Surrogate-model predictions

Task: estimate the ML-predicted r2SCAN+rVV10 result for Os (101̄0)/InN (112̄0) (remark: this method failed a lab check: work of separation).
Answer: work of separation 3.43 J/m²

Task: estimate the ML-predicted r2SCAN+rVV10 result for VFeSb (100)/ZnGa₂O₄ (100).
Answer: work of separation 2.39 J/m²

Task: estimate the ML-predicted r2SCAN+rVV10 result for CoAl (111)/PtTe₂ (0001).
Answer: work of separation 2.69 J/m²

Q: What does ML-predicted r2SCAN+rVV10 give for NaH (100)/Rb₂PtC₂ (101̄0)?
A: The work of separation is 0.19 J/m².

Q: What does ML-predicted r2SCAN+rVV10 give for Si (110)/Sr₂NI (0001)?
A: The work of separation is 0.51 J/m².

Q: What does ML-predicted r2SCAN+rVV10 give for LaSF (101)/Ba₂MgWO₆ (100)?
A: The work of separation is 1.09 J/m².

Q: What does ML-predicted r2SCAN+rVV10 give for F-43m GaP(110) on Pnma Sb2Se3(101)?
A: The work of separation is 0.57 J/m².

Q: What does ML-predicted r2SCAN+rVV10 give for Ir₃Ge₇ (110)/Sr₂NI (101̄4) (remark: this method failed a lab check: work of separation)?
A: The work of separation is 0.99 J/m².